Surrogate-model predictions

When P63/mmc PtSn(10-10) on Pm-3m TmIn3(110) is calculated with ML-estimated r²SCAN+rVV10, the ideal work of separation is 1.92 J m⁻².
When the V-terminated V₃Si(111) (A15 structure)/Hf(0001) interface is calculated with ML-estimated r²SCAN+rVV10 (remark: this method has passed no lab check, and failed one on pairs that react), the ideal work of separation is 4.14 J m⁻².
We ran ML-estimated r²SCAN+rVV10 on fcc Pb(111) grown on cubic V₃Sn(111) and found that its ideal work of separation is 2.28 J m⁻².
We ran ML-estimated r²SCAN+rVV10 on hexagonal Zr(101̄0) grown on tetragonal Cu₂ZnGeS₄(103) (remark: this method failed a lab check: work of separation) and found that its ideal work of separation is 3.36 J m⁻².
When cubic ZrRu(100) grown on CrB-type NiB(110) is calculated with ML-estimated r²SCAN+rVV10, the ideal work of separation is 4.19 J m⁻².
We ran ML-estimated r²SCAN+rVV10 on the RhSi(110) (FeSi structure)/Cr(110) interface (remark: this method has passed no lab check, and failed one on pairs that react) and found that its ideal work of separation is 3.67 J m⁻².
When δ-NbN(100) grown on cubic PbTe(110) is calculated with ML-estimated r²SCAN+rVV10 (remark: this method failed a lab check: work of separation), the ideal work of separation is 0.97 J m⁻².
When orthorhombic CaTi₂O₄(001) grown on tetragonal TeO₂(100) is calculated with ML-estimated r²SCAN+rVV10 (remark: this method failed a lab check: work of separation), the ideal work of separation is 2.29 J m⁻².